# Properties predicted by machine learning for real and hypothetical materials (not first-principles results)

[ML-DFT (r2SCAN)] Be in Al at 500 K: free energy of segregation to grain boundaries = -0.38 eV
[ML-DFT (r2SCAN)] Zr in Au at 700 K: free energy of segregation to grain boundaries = -0.19 eV
[ML-DFT (r2SCAN)] Al with Zr in solid solution (850 K): free energy of segregation to grain boundaries = -0.42 eV
[ML-DFT (r2SCAN)] F in Cu at 700 K: free energy of segregation to grain boundaries = -0.92 eV